{"compound": "Ba5Ta4O15", "space_group": "P-3m1", "method": "ML-DFT-r2SCAN", "highest polar longitudinal frequency [cm-1]": 847}
{"compound": "rhombohedral La₃O₆Ta", "space_group": "R3̄", "method": "ML-r2SCAN+U and HSE06", "highest polar longitudinal frequency [cm-1]": 608}
{"compound": "trigonal Ba₃SSe₂", "space_group": "P3̄m1", "method": "ML-r2SCAN and r2SCAN+rVV10", "highest polar longitudinal frequency [cm-1]": 228}
{"compound": "Cs2NbF6", "space_group": "C2/m", "method": "ML-PBEsol+U", "highest polar longitudinal frequency [cm-1]": 587}